Task: estimate the ML-r²SCAN+rVV10 result for the (100) surface of CdZn3Sb2N6 in P21.
Answer: E_surf 1.39 J/m^2

Q: What does ML-r2SCAN meta-GGA give for a (11-20)-oriented surface of magnesium indium lutetium sulfide Mg3InLuS6 in No. 160?
A: The E_surf is 0.66 J/m^2.

Task: estimate the ML-r2SCAN meta-GGA result for a (010)-oriented surface of La2B3C in No. 51.
Answer: E_surf 1.23 J/m^2

Q: What does ML-r²SCAN+rVV10 give for the (111) surface of RbGeTe2 in Pm?
A: The E_surf is 0.26 J/m^2.

Task: estimate the ML-r2SCAN meta-GGA result for a (103)-oriented surface of strontium indium germanide SrIn2Ge2 in No. 139.
Answer: E_surf 0.40 J/m^2

Q: What does ML-r²SCAN+rVV10 give for the (101) surface of Ba8SnTi7O24 in I4mm?
A: The E_surf is 1.40 J/m^2.

Q: What does ML-r2SCAN meta-GGA give for a (10-12)-oriented surface of Ta5Ge3B in No. 193?
A: The E_surf is 2.04 J/m^2.

Q: What does ML-r²SCAN+rVV10 give for the (001) surface of Mn4SnS2 in I4/mmm?
A: The E_surf is 0.38 J/m^2.

Task: estimate the ML-r²SCAN+rVV10 result for a (010)-oriented surface of ZrOF2 in No. 29.
Answer: E_surf 0.77 J/m^2

Q: What does ML-r2SCAN meta-GGA give for a (103)-oriented surface of intermetallic La2ScRh4Sn3 in No. 115?
A: The E_surf is 1.18 J/m^2.

Task: estimate the ML-r2SCAN meta-GGA result for a (131)-oriented surface of titanium tin nitride Ti5Sn2N8 in No. 65.
Answer: E_surf 0.93 J/m^2

Task: estimate the ML-r²SCAN+rVV10 result for the (100) surface of InAl3 in Pm-3m.
Answer: E_surf 0.84 J/m^2